Machine-learning estimates, not calculations

Within ML-r2SCAN+rVV10, Fm-3m Mg2Si(110) on P42/nmc ZrO2(100) is found to have an interface separation energy of 1.39 J/m². Pmmn Cu3Al(001) on Fm-3m Pt(110) was studied in ML-r2SCAN+rVV10, where its interface separation energy equals 4.19 J/m². Within ML-r2SCAN+rVV10, an Os(0001)/BaO-terminated BaSnO₃(001) (cubic perovskite structure) stack (remark: this method failed a lab check: a work of adhesion's change between two substrates) is found to have a work of interfacial separation per unit area of 0.76 J/m². Within ML-r2SCAN+rVV10, Cd(101̄1) on a ZrSiS(001) substrate is found to have an interface separation energy of 0.69 J/m².